Estimates, from a fitted model

For each compound: ML-estimated mean atomic volume [Å^3]; ML-estimated formation enthalpy [eV/atom]
Lu$_{4}$NiTl 24 -0.43
SrSiTe0.95Se0.05O6 12.8 -2.42
FeV$_{3}$Se$_{10}$ 22 -0.56
LiH$_{3}$S$_{2}$O$_{6}$ 11.0 -1.33
Na$_{6}$AlSb$_{3}$ 29 -0.52
FeSb$_{6}$S$_{8}$Cl$_{4}$ 24 -0.52
MnH8BrC3O6 10.8 -0.96
SbPS 24 -0.19
Rb$_{2}$BaV$_{4}$O$_{12}$ 17.6 -2.56
BaP5 25 -0.57
YbRu$_{4}$In 16.8 -0.14
HfCs$_{2}$Se$_{2}$PdCl$_{12}$ 29 -1.33
Si$_{5}$Se(PSe$_{4}$)$_{6}$ 28 -0.30
La$_{3}$Ti$_{3}$Cl$_{2}$ 25 -0.94
Hf$_{3}$SiN$_{0.92}$Cd$_{0.08}$ 16.1 -1.18
Ba$_{2}$O$_{2}$S$_{3}$Sb$_{2}$ 25 -1.72